C<sub>4</sub>H<sub>4</sub>ILiO<sub>5</sub> (space group P2<sub>1</sub>/c), at 300 K by ML-r²SCAN+rVV10 => coherence contribution to lattice thermal conductivity in percent 27
Ta<sub>2</sub>Nb<sub>5</sub>Ru (space group Pbam) by ML-DFT (r2SCAN) => F<sub>vib</sub> including zero-point energy at 298 K -25 meV atom⁻¹
BaNi<sub>2</sub>Pd (space group R3m) by ML-DFT (r2SCAN) => imaginary dielectric function ε<sub>2</sub> (interband only) at 5 eV 4.3
Zn6Fe3Pd4Ru3Rh8 (space group P4mm) by ML-DFT (r2SCAN) => spin polarization of the density of states at the Fermi level -7 %
RbBrSe<sub>3</sub> (space group R3c) by ML-r²SCAN with spin–orbit coupling => valence-band spin splitting Δ<sub>v</sub> 12.7 meV
AgSP14 (space group Pnma) by ML-DFT (r2SCAN) => mean atomic volume 22 A^3/atom
Ba<sub>4</sub>CdScRuMoO<sub>12</sub> (space group Pmmn) by ML-r²SCAN+U => average speed of sound 3.8 km s⁻¹
Zn<sub>0.6875</sub>Cd<sub>0.3125</sub>S<sub>0.75</sub>Se<sub>0.25</sub>/In<sub>0.1875</sub>Al<sub>0.8125</sub>As<sub>0.9375</sub>Sb<sub>0.0625</sub> heterostructure, strained to GaAs (001) by ML-HSE06 with spin–orbit coupling => predicted E<sub>g</sub>(In<sub>0.1875</sub>Al<sub>0.8125</sub>As<sub>0.9375</sub>Sb<sub>0.0625</sub>) 1.6 eV
Ga<sub>2</sub>ZrO (space group Cmmm) by ML-DFT (r2SCAN) => elastic constant C<sub>12</sub> 64 GPa
C11H14N4 (space group P-1), at 300 K by ML-DFT (r2SCAN) => C<sub>V</sub>/V 1.8 MJ/(m³ K)
tetragonal Mg2CuTeO6 (space group I4/mmm, No. 139), calculated at 300 K by ML-DFT (r2SCAN) => median heat-carrier speed 3.6 km s⁻¹
ZnO (space group P63mc), C on O's site by ML-r²SCAN, against HSE06's band edges => energy separation between the deepest defect level and the nearest band edge 1.1 eV